Wherever a method is named below, the value is a machine-learned estimate of what it would give, not a calculation or measurement. Some random noise has been added.

Checked the ML-estimated r2SCAN relaxed separation energy per unit area for the Ba(110)-on-bixbyite-type Sc2O3(110) interface carrying 10.3 atoms of F per square nanometre (remark: not checked against measurements) and got 1.2 J/m2.
Based on ML-estimated r2SCAN, the relaxed film-substrate work of separation for the Ca(001)-on-aluminium diboride-type ScB2(10-11) interface carrying 4.0 atoms/nm² of Cl (remark: not checked against measurements) is estimated at 1.56 J/m2.
The entry for the Co(0001)/rock salt-type TiC(110) interface after the addition of N at an areal density of 9.5 nm^-2 (remark: this method has passed no lab check, and failed one on pairs that react) records the ML-estimated r2SCAN+rVV10 work of adhesion (energy per area to part the interface into relaxed surfaces, leaving the impurity where the energy is lower) as 3.0 J/m2.
If you need the relaxed interfacial work of separation for Co(0001) on ZrO2(001) (baddeleyite structure) with H at 3.7 atoms per nm² between them (remark: this method failed a lab check: a work of adhesion's change between two substrates), ML-estimated r2SCAN+rVV10 gives 1.3 J/m2.
The ML-estimated r2SCAN+rVV10 relaxed work of separation (impurity left on the energetically preferred surface) for the Os(0001)/ZrO2(101) (tetragonal zirconia structure) interface with 1.3e15 atoms/cm² of C (remark: this method failed a lab check: a work of adhesion's change between two substrates) is 1.1 J/m².
